{"formula": "RbSrMoAsO8", "sg": "C2/c", "xc": "ML-r2SCAN", "effective mass (holes) [m₀]": 13.1}
{"formula": "Mg2AgNpO6", "sg": "P2", "xc": "ML-r2SCAN", "effective mass (holes) [m₀]": 4.1}
{"formula": "LiMnCo2Ag4I11", "sg": "I-42m", "xc": "ML-r2SCAN+U+rVV10", "effective mass (holes) [m₀]": 1.40}
{"formula": "ZnFe2F8", "sg": "C2/m", "xc": "ML-r2SCAN+U+rVV10", "effective mass (holes) [m₀]": 4.6}
{"formula": "MgOsBr6", "sg": "C2/m", "xc": "ML-r2SCAN+rVV10", "effective mass (holes) [m₀]": 2.65}
{"formula": "Sm2Mg2TlAgO2F8", "sg": "P2_1/c", "xc": "ML-r2SCAN", "effective mass (holes) [m₀]": 4.9}
{"formula": "ordered In0.25Al0.75Se", "sg": "Cmm2", "xc": "ML-HSE06 with spin-orbit coupling where it matters, averaged at 300 K, over all directions", "average hole effective mass (HSE06) [m₀]": 0.77}
{"formula": "Rb2MoOBr5", "sg": "I4mm", "xc": "ML-r2SCAN+U+rVV10", "effective mass (holes) [m₀]": 3.22}
{"formula": "BaNi(VO4)2", "sg": "P-3", "xc": "ML-r2SCAN+U", "effective mass (holes) [m₀]": 4.1}
{"formula": "Ag6NbVS8", "sg": "P-4m2", "xc": "ML-r2SCAN+rVV10", "effective mass (holes) [m₀]": 0.80}
{"formula": "BaPtO3", "sg": "P2_1/m", "xc": "ML-r2SCAN", "effective mass (holes) [m₀]": 2.75}
{"formula": "BaHgGeS4", "sg": "Ama2", "xc": "ML-r2SCAN+rVV10", "effective mass (holes) [m₀]": 1.19}
{"formula": "RbNa2Cu3As2", "sg": "R-3m", "xc": "ML-r2SCAN", "effective mass (holes) [m₀]": 0.49}
{"formula": "Ca4Sb2O9", "sg": "P2_1/c", "xc": "ML-r2SCAN", "effective mass (holes) [m₀]": 10.3}
{"formula": "C9H13AuF4S4", "sg": "P-1", "xc": "ML-r2SCAN+rVV10", "effective mass (holes) [m₀]": 3.6}
{"formula": "RbBeP", "sg": "C2/m", "xc": "ML-r2SCAN+rVV10", "effective mass (holes) [m₀]": 0.67}